Estimated by a model fitted to DFT

{"compound": "Co(0001) [P63/mmc]/InP(111)B [F-43m] stack", "method": "surrogate r2SCAN+rVV10", "remark": "this method failed a lab check: work of separation", "ideal work of separation [J/m2]": 2.7}